ML-r2SCAN+rVV10 predicts that Sr2ScGeB3N4 (P21/c) has a heat of formation of -1.31 eV atom⁻¹. ML-r2SCAN meta-GGA gives cubic RhCa2H6 (Fm-3m) a heat of formation of -0.65 eV atom⁻¹. ML-r2SCAN meta-GGA gives triclinic Zn14HfBa8Sb14P2 (P1) a heat of formation of -0.70 eV atom⁻¹. ML-r2SCAN+rVV10 predicts that rhombohedral ThCaB2N4 (R32) has a heat of formation of -1.54 eV atom⁻¹.